# Output of a DFT surrogate for known or invented materials (not calculations)

tetragonal YSi2Ag3Au5 [P-4m2] by ML-DFT-r2SCAN -> elastic stiffness C33 153 GPa